Learned estimates of DFT results:

LaSc0.75Al0.25O3/NaSbO3 interface, pseudomorphic on SrTiO3(001) | an ML model of a dielectric-dependent hybrid with spin–orbit coupling (remark: this method failed a lab check) | hole barrier from the first layer into the second 0.80 eV
PbGe0.75Ti0.25O3/NaSbO3 interface, pseudomorphic on NdGaO3(001) | an ML model of a dielectric-dependent hybrid with spin–orbit coupling (remark: this method failed a lab check) | hole barrier from the first layer into the second 1.84 eV